ML-r²SCAN+rVV10 predicts that orthorhombic potassium sodium sulfide KNaS [Pnma] has a hole mass of 2.50 m_e.

ML-r²SCAN, quasi-harmonic to first order gives Dy9Y3Al2SnO23 [I-4m2] a mean linear thermal expansion at 300 K by r2SCAN of 7.7 10⁻⁶/K.